Machine-learning estimates for real and hypothetical materials:

Mg2Mn3O8 (R-3m) was studied in ML-DFT (r2SCAN), where its average electron effective mass equals 1.5 mₑ.
CrTi2O5 (P-1) was studied in ML-r2SCAN+U, where its average electron effective mass equals 3 mₑ.
Within ML-DFT (r2SCAN), Cu2GaAlSe2S2 (C2) is found to have an average electron effective mass of 0.19 mₑ.
K2TbGaSi4O12 (C2/c) was studied in ML-DFT (r2SCAN), where its average electron effective mass equals 0.5 mₑ.
Sr5Li6ScGaS11 (P42/nnm) was studied in ML-DFT (r2SCAN), where its average electron effective mass equals 0.6 mₑ.
Cs2CdBr2Cl2 (I4/mmm) was studied in ML-r2SCAN+rVV10, where its average electron effective mass equals 0.5 mₑ.
Within ML-r2SCAN+rVV10, C10H8Se3 (P-1) is found to have an average electron effective mass of 2.5 mₑ.
C14H16MgN2O12 (P-1) was studied in ML-r2SCAN+rVV10, where its average electron effective mass equals 7 mₑ.
SbCd2InO6 (R3) was studied in ML-DFT (r2SCAN), where its average electron effective mass equals 0.20 mₑ.
Within ML-r2SCAN+U, Li2Cd(CO3)2 (R-3) is found to have an average electron effective mass of 0.8 mₑ.
Within ML-DFT (r2SCAN), CaZn2WO6 (R3) is found to have an average electron effective mass of 1.9 mₑ.
Within ML-r2SCAN+rVV10, Sr4SbAsCl2 (P2/m) is found to have an average electron effective mass of 0.4 mₑ.
Ba5As4 (Cmce) was studied in ML-r2SCAN+rVV10, where its average electron effective mass equals 1.5 mₑ.
Within ML-r2SCAN+rVV10, C4H6N2O7SSr (P-1) is found to have an average electron effective mass of 11 mₑ.
Within ML-r2SCAN+rVV10, Cd9Si2HgTe6Se8 (P3m1) is found to have an average electron effective mass of 0.14 mₑ.
ordered SiSe1.5S0.5 (R-3m) was studied in ML-r2SCAN+rVV10, where its average electron effective mass equals 0.4 mₑ.
BaAg2SiSe4 (I222) was studied in ML-r2SCAN+rVV10, where its average electron effective mass equals 0.25 mₑ.
Within ML-r2SCAN+rVV10, C10H9NaF3N3O3S (P-1) is found to have an average electron effective mass of 8 mₑ.
Na2BeSiO4 (P21/c) was studied in ML-DFT (r2SCAN), where its average electron effective mass equals 0.5 mₑ.
N14H17IO3 (P-1) was studied in ML-r2SCAN+rVV10, where its average electron effective mass equals 7 mₑ.
Within ML-r2SCAN+rVV10, Se12H7NO3 (P-1) is found to have an average electron effective mass of 1.8 mₑ.
Within ML-DFT (r2SCAN), potassium hydrogen disulfate (KHS2O7) (P-1) is found to have an average electron effective mass of 0.6 mₑ.
Within ML-DFT (r2SCAN), RbRaEuWO6 (F-43m) is found to have an average electron effective mass of 5 mₑ.
K2LaYTe4 (P-6m2) was studied in ML-r2SCAN+rVV10, where its average electron effective mass equals 0.6 mₑ.